Estimated by a model fitted to DFT

Calculations on F at a site normally held by O with an interstitial N atom as its nearest neighbour in hafnon, HfSiO4 with surrogate HSE06 yield an energy gain upon F_O(+1) + N_i(0) → F_O–N_i(+1) of 0.56 eV.
With estimated HSE06, we obtain for N on O's site next to a vacancy of Zr in monoclinic ZrO2 an energy lowering upon pairing, N_O(-1) + v_Zr(-1) → N_O–v_Zr(-2) of 2.28 eV.
With surrogate HSE06, we obtain for In in place of one Zr atom beside Cl on the O site in zircon-type ZrSiO4 a neutral-state association energy of 6.2 eV.
Calculations on a nearest-neighbor pair of interstitial oxygen and a cobalt interstitial in InGaZnO4 in P2/m (an ordered alloy) with surrogate HSE06 yield a complex binding energy for total charge +1 of 0.53 eV.
Calculations on Sn on La's site next to Sr on La's site in hexagonal La2O3 in P-3m1 with surrogate HSE06 yield a fixed-charge binding energy (q = -4) of -0.23 eV.
With ML-HSE06, we obtain for an interstitial Co atom adjacent to the In_Al substitutional defect in wurtzite AlN in P63mc a binding energy of the neutral pair of 0.24 eV.
With estimated HSE06, we obtain for Hf on Mo's site next to Re on Mo's site in 2H-MoS2 an energy released by the reaction Hf_Mo(-1) + Re_Mo(+1) → Hf_Mo–Re_Mo(0) of 0.53 eV.
With ML-HSE06, we obtain for yttrium substituting for copper beside carbon on the copper site in Cu2O in Pn-3m a Fermi-level-dependent binding energy at the conduction band's bottom of 0.53 eV.
Calculations on a nearest-neighbor pair of a Be interstitial and substitutional P on the O sublattice in rutile TiO2 with surrogate HSE06 yield a binding energy (positive if they attract) (P_O(+5) + Be_i(+2) → P_O–Be_i(+7)) of -0.16 eV.
With ML-predicted HSE06, we obtain for interstitial Co next to interstitial Cr in zinc-blende GaP a neutral binding energy of 0.7 eV.
With ML-HSE06, we obtain for the F_C-S_C complex in diamond a complex binding energy for total charge +3 of 0.56 eV.
With estimated HSE06, we obtain for the F_i defect with the Co interstitial as its nearest neighbour in B3 AlAs a binding energy (positive if they attract) (Fermi level at mid-gap) of 0.67 eV.
With ML-predicted HSE06, we obtain for substitutional Sb on the Si sublattice next to a F_i interstitial in SiGe, ordered as zinc blende (the real alloy is random) a binding energy associated with Sb_Si(+1) + F_i(+1) → Sb_Si–F_i(+2) of -0.32 eV.
With estimated HSE06, we obtain for the C_O-La_Sc pair in bixbyite Sc2O3 a binding energy (attraction positive) for C_O(0) + La_Sc(0) → C_O–La_Sc(0) of 0.51 eV.
Calculations on Br on C's site next to P on C's site in 4H-SiC with estimated HSE06 yield a binding energy (positive if they attract) (Fermi level at the conduction band's bottom) of 0.19 eV.
With ML-predicted HSE06, we obtain for a complex of Li in place of one In atom and a V_In vacancy in zinc-blende InP a binding energy (positive if they attract) (Fermi level at mid-gap) of 0.51 eV.
With ML-HSE06, we obtain for Ag on Si's site next to interstitial C in Si-I an energy released by the reaction Ag_Si(0) + C_i(+1) → Ag_Si–C_i(+1) of 1.38 eV.
With ML-predicted HSE06, we obtain for S substituting for O beside Hf replacing a La atom in rhombohedral LaAlO3 a defect-pair binding energy for Hf_La(0) + S_O(0) → Hf_La–S_O(0) of 0.47 eV.
With ML-estimated HSE06, we obtain for the C_S-F_S complex in bulk 2H-WS2 a binding energy of the neutral pair of 0.96 eV.
Calculations on a complex of the H interstitial and interstitial Li at nearest-neighbour separation in α-quartz SiO2 with ML-predicted HSE06 yield a binding energy of the neutral pair of 4.66 eV.
Calculations on a complex of Ag substituting for Ga and substitutional P on the N site at nearest-neighbour separation in wurtzite GaN with ML-estimated HSE06 yield a binding energy in the neutral charge state of 1.04 eV.
Calculations on Zr on Al's site next to interstitial F in α-Al2O3 with ML-estimated HSE06 yield a neutral binding energy of 5.47 eV.
With estimated HSE06, we obtain for a complex of the Mn_i defect and one Mn atom in an interstitial position at nearest-neighbour separation in zinc-blende GaAs a E_B (neutral) of 0.65 eV.
Calculations on a complex of P in place of one Hf atom and a Na atom at an interstitial site in monoclinic HfO2 in P21/c with ML-estimated HSE06 yield a binding energy (attraction positive) for P_Hf(-1) + Na_i(+1) → P_Hf–Na_i(0) of 0.91 eV.
Calculations on the nearest-neighbour configuration of Ca at a site normally held by In and the N-on-O substitution in bixbyite In2O3 with ML-estimated HSE06 yield a binding energy evaluated at the host's own trapped hole's level of 1.95 eV.
With ML-predicted HSE06, we obtain for Be on Zn's site next to a vacancy of Zn in wurtzite ZnO in P63mc a binding energy (Fermi level at the valence band's top) of 0.37 eV.
Calculations on Be on Ga's site next to Mn on Ga's site in β-Ga2O3 with ML-predicted HSE06 yield a neutral-state association energy of 1.07 eV.
Calculations on Cr at an interstitial site paired with the Be interstitial at nearest-neighbour distance in HfZrO4 in Pc (an ordered alloy) with estimated HSE06 yield a fixed-charge binding energy (q = +3) of -0.1 eV.
With ML-HSE06, we obtain for titanium replacing an yttrium atom beside nitrogen substituting for oxygen in bixbyite Y2O3 a E_B (neutral) of 2.32 eV.
Calculations on the nearest-neighbour pair of substitutional Al on the B site and one K atom in an interstitial position in BN in F-43m with ML-HSE06 yield a binding energy in the neutral charge state of 0.1 eV.
With ML-estimated HSE06, we obtain for C on O's site next to interstitial F in rutile GeO2 in P42/mnm a binding energy of the 0 complex of 1.93 eV.
With ML-predicted HSE06, we obtain for Au at a Ge site next to Si replacing a Ge atom in Ge-I a binding energy associated with Au_Ge(-1) + Si_Ge(0) → Au_Ge–Si_Ge(-1) of -0.02 eV.